monoclinic Na3GaS3 [P21/c, monoclinic], neutral missing S atom, S-rich by ML-r2SCANh => defect formation energy 2.98 eV
trigonal CaYPd2Ga2 [P-3m1, trigonal], neutral missing Ga atom, Ga-rich by ML-DFT (r2SCAN) => defect formation energy 1.63 eV
monoclinic Sr2Zr3O8 [C2/m, monoclinic], neutral missing O atom, O-rich by ML-DFT (r2SCAN) => defect formation energy 6.89 eV
monoclinic PbGe2O6 [C2/m, monoclinic], neutral missing O atom, O-rich by ML-r2SCAN+U => defect formation energy 1.84 eV
monoclinic Nd14Cr5O36 [C2, monoclinic], neutral missing O atom, O-rich by ML-DFT (r2SCAN) => defect formation energy 1.46 eV
Ta2NbWS8 [Imm2], neutral Nb vacancy, Nb-rich by ML-DFT (r2SCAN) => defect formation energy 5.91 eV
cubic Co7Ge [Pm-3, cubic], neutral missing Ge atom, Ge-rich by ML-DFT (r2SCAN) => defect formation energy 1.87 eV
SrRh3 [Pm-3m], neutral Rh vacancy, Rh-rich by ML-DFT (r2SCAN) => defect formation energy 0.10 eV
Tl2TeSe3 [P21/c], neutral Se vacancy, Se-rich by ML-DFT (r2SCAN) => defect formation energy 0.74 eV
orthorhombic YAlSe [Cmcm, orthorhombic], neutral missing Se atom, Se-rich by ML-r2SCAN+rVV10 => defect formation energy 4.24 eV
Zr2Ti2Co3 [R32], neutral Co vacancy, Co-rich by ML-DFT (r2SCAN) => defect formation energy 1.45 eV
ZrSeS [P-3m1], neutral Zr vacancy, Zr-rich by ML-r2SCAN+rVV10 => defect formation energy 7.37 eV
trigonal Na2Cd3Cu3Ru8S24 [P-3m1, trigonal], neutral missing S atom, S-rich by ML-DFT (r2SCAN) => defect formation energy 1.14 eV
orthorhombic PtGeS [Pca21, orthorhombic], neutral missing S atom, S-rich by ML-r2SCAN+rVV10 => defect formation energy 3.45 eV
Ti5CrFe4 [P4/mmm], neutral Cr vacancy, Cr-rich by ML-DFT (r2SCAN) => defect formation energy 1.59 eV
triclinic Gd3LaO7 [P-1, triclinic], neutral missing O atom, O-rich by ML-DFT (r2SCAN) => defect formation energy 1.21 eV
cubic Ta3Ga2N [P4132, cubic], neutral missing N atom, N-rich by ML-DFT (r2SCAN) => defect formation energy 2.62 eV
tetragonal Ba3Ge2S2Se [I-42m, tetragonal], neutral missing Se atom, Se-rich by ML-r2SCAN+rVV10 => defect formation energy 4.28 eV
tetragonal NaAsTe2 [I41md, tetragonal], neutral missing Te atom, Te-rich by ML-DFT (r2SCAN) => defect formation energy 0.98 eV
Ni3Al2S2 [R-3m], neutral S vacancy, S-rich by ML-DFT (r2SCAN) => defect formation energy 2.60 eV
cubic TiCo3 [Fm-3m, cubic], neutral missing Ti atom, Ti-rich by ML-DFT (r2SCAN) => defect formation energy 2.51 eV
hexagonal KSnBi [P63mc, hexagonal], neutral missing Bi atom, Bi-rich by ML-DFT (r2SCAN) => defect formation energy 1.78 eV
hexagonal Hf2SiC [P63/mmc, hexagonal], neutral missing C atom, C-rich by ML-DFT (r2SCAN) => defect formation energy 3.25 eV
tetragonal BaSc2CdSe5 [I4/mcm, tetragonal], neutral missing Se atom, Se-rich by ML-r2SCAN+rVV10 => defect formation energy 2.05 eV